Estimates, from a fitted model

For each compound: ML-estimated index of refraction; ML-estimated volume per atom [Å³]; ML-estimated formation enthalpy [eV per atom]; ML-estimated highest zone-center phonon frequency [cm⁻¹]; ML-estimated thermal conductivity [W/(cm K)]
Li₃FeC₆N₆: 1.6 14.56 -0.15 2143 0.0256
K₂C₀.₆Si₀.₄O₃: 1.5 15.86 -2.26 1417 0.0118
Zn₀.₆₄Co₀.₃₆O: 2.1 11.02 -1.60 559 0.076
Sr3FeHO4: 1.9 14.17 -2.45 1450 0.0171
EuCr₃(BO₃)₄: 2.0 9.54 -2.73 1289 0.084
Zn3Al2Ge6O18: 1.7 12.37 -2.20 946 0.052
Sr(HO)₂: 1.6 11.96 -2.01 3942 0.081
Na₁₅P₄S₁₆Br₃: 1.9 22.8 -1.17 593 0.0085
(NH₄)₂Cd₂(SeO₄)₃: 1.7 11.36 -0.92 2264 0.0088
Ba₁.₉₄Sr₀.₀₆ZnB₂O₆: 1.8 13.02 -2.86 1238 0.0209
K₂Ca₂Cr₃As₂O₁₇: 1.8 15.10 -2.04 1012 0.0212
Rb₂Y₂BeF₁₀: 1.4 14.95 -3.92 683 0.0152
Fe₁.₀₅Mn₀.₀₁Ge₀.₇₂Se₀.₂₄H₆O₆: 1.7 8.53 -1.26 2976 0.0171
RbRhSi₃O₈: 1.7 14.10 -2.61 1124 0.0312
NaZn(GeO3)2: 1.8 11.83 -1.98 886 0.0367
Na2TiSi2Rh2O10: 2.1 11.14 -2.34 959 0.0318